A fitted model's guesses for materials that may not exist (not first-principles results).

compound; space group; theory; cohesion energy [eV/atom]
AlMg4Pt2Sc3; #115; ML-DFT (r2SCAN); 3.96
Ga2K2Na4S15Sb; #12; ML-r2SCAN+rVV10; 3.37
N3Sc2W; #156; ML-DFT (r2SCAN); 6.68
BC13Cl18F4NO2; #4; ML-r2SCAN+rVV10; 4.28
As8Ge3OTl4; #164; ML-DFT (r2SCAN); 2.97
SrCu4P2; R-3m; ML-DFT (r2SCAN); 3.91
Br4Cl4O3Sb2Sn; #129; ML-r2SCAN+rVV10; 3.09
TaNbTe4; C2/m; ML-r2SCAN+rVV10; 4.66
Sn3Ge8VTe12; Cm; ML-r2SCAN+rVV10; 3.33
Be8Fe7Ge12Ru4Si; #139; ML-DFT (r2SCAN); 4.43
SrCu2Al5; Immm; ML-DFT (r2SCAN); 3.75
Ba2Bi2CuO6; #66; ML-r2SCAN+rVV10; 4.66
AuS3Sr2; #71; ML-r2SCAN+rVV10; 4.48
Ge4La2Nb3; #62; ML-DFT (r2SCAN); 5.49
In5Ru2; #12; ML-DFT (r2SCAN); 3.58
IrSn4Y; #12; ML-DFT (r2SCAN); 4.45
BaAg4In6; P-6m2; ML-DFT (r2SCAN); 2.71
B6Sc2V; #191; ML-DFT (r2SCAN); 6.39
Ba2CdCoSb3Zr; #18; ML-DFT (r2SCAN); 3.66
GeLa2Te4; #123; ML-r2SCAN+rVV10; 4.43
Ca7Hf12O32Zn; #8; ML-DFT (r2SCAN); 7.11
BaBi3Rh8Ru5; #150; ML-r2SCAN+rVV10; 5.29
Y5Co2Ag2; Cmcm; ML-r2SCAN+rVV10; 4.36
Au11Mg5Mn3Zn2; #10; ML-DFT (r2SCAN); 3.21
OsIr2; Pnma; ML-DFT (r2SCAN); 7.46
As2Mg2Sr; #194; ML-DFT (r2SCAN); 3.31
Tl(OH)2Br; C2; ML-r2SCAN+rVV10; 3.33
Zn4Pd3Au; Pmm2; ML-DFT (r2SCAN); 3.12
C12H10Ca2Li4S10; #14; ML-r2SCAN+rVV10; 4.53
Ga4Pt3TiY2; #115; ML-DFT (r2SCAN); 5.09
V12CuGe3; Pmmm; ML-DFT (r2SCAN); 4.70
BCuOSe; #24; ML-DFT (r2SCAN); 4.71